Estimates for ideal, clean interfaces

Within ML-predicted r2SCAN+rVV10, Fm-3m LaTe(100) on Im-3m Nb(110) is found to have a separation work of 1.84 J m-2.

a film of cubic V(100) on rhombohedral Ti8C5(01-12) was studied in ML-predicted r2SCAN+rVV10, where its separation work equals 4.87 J m-2.

a film of cubic Co(100) on cubic AcH2(111) was studied in ML-predicted r2SCAN+rVV10, where its separation work equals 2.18 J m-2.

Within ML-predicted r2SCAN+rVV10, a film of tetragonal Hf3Ge2(100) on trigonal Ta2N(10-10) is found to have a separation work of 4.63 J m-2.

Within ML-predicted r2SCAN+rVV10, a film of hexagonal ThIr5(0001) on cubic SnTe(100) (remark: this method failed a lab check: work of separation) is found to have a separation work of 2.82 J m-2.

Within ML-predicted r2SCAN+rVV10, P63/mmc Pt2Si3(0001) on Cmcm DyCl3(021) (remark: this method failed a lab check: work of separation) is found to have a separation work of 0.69 J m-2.

Within ML-predicted r2SCAN+rVV10, a film of tetragonal NbRu(101) on rhombohedral TlBiTe2(0001) (remark: this method failed a lab check: work of separation) is found to have a separation work of 1.75 J m-2.

a film of cubic Al(110) on tetragonal Ta2B(001) was studied in ML-predicted r2SCAN+rVV10, where its separation work equals 3.6 J m-2.

Within ML-predicted r2SCAN+rVV10, P63/mmc RhTe(10-11) on I4/mmm Hf3Te2(001) is found to have a separation work of 0.72 J m-2.

Within ML-predicted r2SCAN+rVV10, a film of cubic TiN(100) on cubic PaIr3(100) is found to have a separation work of 2.77 J m-2.

Within ML-predicted r2SCAN+rVV10, Fm-3m Ni(100) on Im-3m W(110) is found to have a separation work of 5.34 J m-2.

Within ML-predicted r2SCAN+rVV10, a film of cubic KH(100) on hexagonal ZnS(10-10) [4H polytype] is found to have a separation work of 0.81 J m-2.

F-43m CdTe(110) on F-43m AgI(110) was studied in ML-predicted r2SCAN+rVV10, where its separation work equals 0.57 J m-2.

I41/amd WB(112) on Fm-3m CaS(100) was studied in ML-predicted r2SCAN+rVV10 (remark: this method failed a lab check: work of separation), where its separation work equals 1.05 J m-2.

Within ML-predicted r2SCAN+rVV10, a film of trigonal TiSe2(0001) on cubic FeCo(110) is found to have a separation work of 1.46 J m-2.

Within ML-predicted r2SCAN+rVV10, a film of cubic MgAu(100) on monoclinic Ir4Si5(10-1) is found to have a separation work of 2.5 J m-2.

Within ML-predicted r2SCAN+rVV10, a film of monoclinic TaSb2(20-1) on tetragonal NbP(001) is found to have a separation work of 2.89 J m-2.

a film of hexagonal Cd(10-11) on cubic Ta(110) was studied in ML-predicted r2SCAN+rVV10, where its separation work equals 2.82 J m-2.

a film of cubic NbO(100) on rhombohedral MoB2(10-14) was studied in ML-predicted r2SCAN+rVV10, where its separation work equals 3.97 J m-2.

Within ML-predicted r2SCAN+rVV10, Cmc21 MoP2(111) on P63/m Nb3Se4(10-10) is found to have a separation work of 1.53 J m-2.

Sr(001) on B-ended MgB2(0001) (aluminium diboride structure) was studied in ML-predicted r2SCAN+rVV10 (remark: this method has passed no lab check, and failed one on pairs that react), where its ideal work of separation (W_sep) equals 2.74 J m-2.

a film of cubic VIr3(100) on tetragonal HfO2(100) was studied in ML-predicted r2SCAN+rVV10 (remark: this method failed a lab check: work of separation), where its separation work equals 2.41 J m-2.

Within ML-predicted r2SCAN+rVV10, P-3m1 HfSe2(0001) on P63/m Sr3GaN3(0001) is found to have a separation work of 0.54 J m-2.

a film of tetragonal SnF4(001) on cubic BAs(110) was studied in ML-predicted r2SCAN+rVV10, where its separation work equals 0.35 J m-2.

Within ML-predicted r2SCAN+rVV10, a film of monoclinic ZrTe3(10-1) on cubic CoGa(110) is found to have a separation work of 1.31 J m-2.

P212121 BaGeO3(001) on I-42d AgInSe2(110) was studied in ML-predicted r2SCAN+rVV10, where its separation work equals 0.45 J m-2.

Within ML-predicted r2SCAN+rVV10, a film of cubic HfB12(111) on hexagonal ZrTe(10-11) is found to have a separation work of 3.82 J m-2.

Within ML-predicted r2SCAN+rVV10, a film of cubic PrCd(110) on tetragonal TiGa3(112) is found to have a separation work of 2.18 J m-2.

a film of cubic ScAl3(110) on cubic NbFeSb(110) was studied in ML-predicted r2SCAN+rVV10 (remark: this method failed a lab check: work of separation), where its separation work equals 3.34 J m-2.

Within ML-predicted r2SCAN+rVV10, Cmcm CrB(021) on Fm-3m Xe(111) (remark: this method failed a lab check: work of separation) is found to have a separation work of 0.25 J m-2.

Within ML-predicted r2SCAN+rVV10, a film of cubic MgO(100) on tetragonal KGa3(112) is found to have a separation work of 0.46 J m-2.

Hf-terminated orthorhombic perovskite-type SrHfO3(101) covered by Na(110) was studied in ML-predicted r2SCAN+rVV10 (remark: this method failed a lab check: a work of adhesion's change between two substrates), where its ideal work of separation (W_sep) equals 0.8 J m-2.